Neural-network predictions for possibly hypothetical materials

When an In₀.₆₂₅Ga₀.₃₇₅As₀.₂₅P₀.₇₅/Al₀.₇₅In₀.₂₅Sb heterostructure, strained to In₀.₈₇₅Al₀.₁₂₅As (001) is calculated with ML-HSE06+SOC (remark: this method failed a lab check), the hole barrier from the first layer into the second is -0.5 eV. When monoclinic ordered Th₂Mg₁.₅Zn₁.₅ZrN₆ [No. 6] is calculated with ML-r²SCAN, the hole mass is 1.0 m_e. When glassy Si₀.₅Al₀.₃₁Zr₀.₁₉O₁.₈₄₅ is calculated with ML-r²SCAN with HSE06's shift (remark: a learned potential made the glass; this method failed a lab check), the predicted Tauc gap is 5.7 eV. We ran ML-r²SCAN on the P–Ru exchange defect in orthorhombic Ru₃P [No. 62] (charge: 0) and found that its energy to exchange two nearby atoms is 2.7 eV. We ran ML-PBEsol on tetragonal ScHfCuGa₃Mn₁₀ [No. 99] and found that its shear modulus is 70 GPa. When La2Y2Al18P3 [P42/m] is calculated with ML-PBEsol, the phonon-limited resistivity at 300 K is 23 μΩ cm. When glassy Si₀.₅₄B₀.₃₃Al₀.₁₃O₁.₇₇ is calculated with ML-r²SCAN (remark: a learned potential made the glass), the static dielectric constant is 3.9. When monoclinic PtAl₆Si₂ [No. 12] is calculated with ML-r²SCAN, the phonon-limited resistivity at 300 K is 17 μΩ cm. When triclinic Zr₂NbGa₅ [No. 2] is calculated with ML-r²SCAN, the bulk modulus is 125 GPa. When triclinic InFeGe₄O₁₁ [No. 2] is calculated with ML-r²SCAN+U+rVV10, the bulk modulus is 170 GPa. We ran an ML model of a dielectric-dependent hybrid+SOC on a β-In₀.₂₅Al₀.₇₅GaO₃/β-Ga₁.₅Al₀.₅O₃ heterostructure, strained to β-Al₁.₂₅In₀.₂₅Ga₀.₅O₃ (−201) (remark: this method failed a lab check) and found that its electron barrier from the first layer into the second is -0.2 eV. We ran ML-HSE06 on RbSbSiO5 [Pna21] and found that its electronic permittivity is 2.8. We ran ML-r²SCAN+U on orthorhombic LaRhAuO₅ [No. 62] and found that its formation energy is -1.6 eV per atom. We ran an ML model of the study of a defect (r²SCAN+rVV10, against HSE06's band edges, with one trapped carrier's self-interaction removed) on P-site Ti in monoclinic P₂O₅ [No. 11] (remark: further charges may be stable) and found that its defect's formation energy in mid-gap, under the growth that favours it is 0.7 eV. When the (10-17) surface of AlMoO3 [R-3] is calculated with ML-r²SCAN+U, the surface energy is 1.8 J/m². We ran ML-HSE06 on a S-on-Bi antisite in tetragonal Bi₂S₃ [No. 119] (remark: further charges may be stable) and found that its transition level above valence band (+1/0) is 0.8 eV. When the trigonal Ni₂V₄Sn₉(10-13) surface [No. 165] is calculated with ML-r²SCAN+rVV10, the work function is 4.3 eV. We ran ML-r²SCAN on crystalline Ru3Al on amorphous HfO2 (remark: a learned potential made the glass) and found that its unrelaxed work of separation is 1.8 J/m². We ran ML-r²SCAN+rVV10 on a learned potential's paths on Inᵢ diffusion in rhombohedral ordered Cs₀.₅K₀.₅InI₄ [No. 148] (ion charge: 1, path: the easiest) and found that its migration barrier is 0.7 eV. We ran ML-r²SCAN on the tetragonal WOCl₄(110) surface [No. 87] and found that its surface energy is 0.0 J/m². We ran ML-r²SCAN+rVV10 on glassy Nb₀.₄₃Lu₀.₂₉La₀.₂₈O₁.₉₃ (remark: a learned potential made the glass) and found that its formation energy is -3.4 eV/atom. When the (113) surface of RhSnB [Cmcm] is calculated with an ML model of the study of adsorption in HSE06+D4 (starting from r²SCAN's structures), the adsorption energy of H by HSE06+D4 is -0.4 eV. We ran ML-r²SCAN+rVV10 on VC(001) (rock salt type) covered by Rh(001) (remark: this method failed a lab check) and found that its work of separation is 3.9 J/m². We ran ML-r²SCAN on a neutral vacancy on the Mn sublattice in tetragonal InMnPt₂ [No. 139] (Mn-rich conditions) and found that its formation energy is 1.3 eV. We ran ML-r²SCAN on a-B₉Fe₈₉Pb₂ (remark: a learned potential made the glass) and found that its density is 7.7 g/cm³. When Sc5InN4 [R-3m] is calculated with ML-r²SCAN, the bulk modulus is 155 GPa. We ran ML-r²SCAN+rVV10 on Pm-3m RuAl(110) on Fd-3m Ge(110) (remark: this method failed a lab check) and found that its work of separation is 3.2 J/m². We ran ML-r²SCAN+rVV10 on glassy Si₀.₆₃Hf₀.₂₃Mg₀.₁₄OxNy (N/(N+O) = 0.15) (remark: a learned potential made the glass) and found that its formation energy is -2.8 eV/atom. When amorphous As26Se32S35Te7 is calculated with ML-r²SCAN+rVV10 (remark: a learned potential made the glass), the formation energy is 0.0 eV/atom. We ran ML-r²SCAN on weberite-type Gd₃NbO₇ [No. 20] (temperature: 300) and found that its mean lattice thermal conductivity with one isotope of each element at 300 K by the Boltzmann equation in r2SCAN is 2.1 W/(m K). When a Ge-on-Lu antisite in hexagonal Lu₃CuGeSe₇ [No. 173] (growth conditions most conducive to defect formation) is calculated with ML-r²SCAN with HSE06 band edges (remark: further charges may be stable), the formation energy with Fermi level in mid gap is 0.6 eV. When a BaTi₀.₇₅Hf₀.₂₅O₃/Bi₀.₅La₀.₅ScO₃ heterostructure, strained to CaZrO₃ (001) is calculated with an ML model of a dielectric-dependent hybrid+SOC (remark: this method failed a lab check), the hole barrier from the first layer into the second is -0.9 eV.